crystal, theory, remark, mean coordination
melt-quenched amorphous Ge0.22Sb0.13Te0.16S0.49, ML-r2SCAN+rVV10, a learned potential made the glass, 2.6
a-Ca0.36Al0.27Hf0.18B0.19, ML-r²SCAN, a learned potential made the glass, 11.3
a-Ta0.5W0.17Mn0.11B0.22, ML-r²SCAN, a learned potential made the glass, 11.9
a-Ti0.75Mo0.07B0.18, ML-r²SCAN, a learned potential made the glass, 11.9
a-Fe0.66Si0.05P0.29, ML-r²SCAN, a learned potential made the glass, 11.4
amorphous Si47C33H20 at 2.418 g/cm³, ML-r2SCAN+rVV10, a learned potential made the glass; the potential biases the coordination, 4.0
amorphous Ge20Se67S13, ML-r2SCAN+rVV10, a learned potential made the glass, 2.4
a-Al72C22O6 (ρ = 2.424 g/cm³), ML-r2SCAN+rVV10, a learned potential made the glass; the potential biases the coordination, 4.8
melt-quenched amorphous Ge0.19Te0.46Se0.35, ML-r2SCAN+rVV10, a learned potential made the glass, 2.4
glassy Sn19Ge4Sb10Se67, ML-r2SCAN+rVV10, a learned potential made the glass, 2.8
melt-quenched amorphous Ge0.04P0.14Te0.38S0.44, ML-r2SCAN+rVV10, a learned potential made the glass, 2.3
melt-quenched amorphous Sn0.35Ge0.21As0.28Se0.16, ML-r2SCAN+rVV10, a learned potential made the glass, 3.4